Q: What does ML-r2SCAN+rVV10 with HSE06 band edges give for F incorporated on the Se sublattice in Mg3SSe2 (Cc) (optimal growth conditions for forming the defect) (remark: further charges may be stable)?
A: The formation energy (charge +1, Fermi level at VBM) is -1.08 eV.

Task: estimate the ML-r2SCAN+rVV10 with HSE06 band edges result for N incorporated on the S sublattice in HfS2 (R-3m) (optimal growth conditions for forming the defect) (remark: further charges may be stable).
Answer: formation energy (charge +1, Fermi level at VBM) 2.20 eV